Estimated by a model fitted to DFT

estimated r2SCAN+rVV10 predicts that Ti(0001) on Nb2O5(110) (B-type pentoxide structure) (remark: this method failed a lab check: a work of adhesion's change between two substrates) has a work of separation of 3.85 J/m².

estimated r2SCAN+rVV10 gives a CoGe(110)/W2B(001) stack a work of separation of 5.11 J/m².